Calculated results with some random noise added

Task: estimate the approximate HSE06 result for the H-Si pair (H_i–Si_Ga) in GaN (gallium nitride).
Answer: complex binding energy (positive if bound) for Fermi level at the conduction band minimum 0.6 eV

Task: estimate the approximate HSE06 result for the vacancy-Ge pair (VO–GeAl) in alpha-Al2O3 (R-3c, no. 167) (remark: Ge_Al–v_O can rearrange into a lower defect).
Answer: (3+/+) CTL above the VBM 2.64 eV

Task: estimate the approximate HSE06 result for the Ti-Mg pair (TiHf–MgHf) in m-HfO2.
Answer: complex binding energy (positive if bound) for neutral pair from neutral constituents 0.39 eV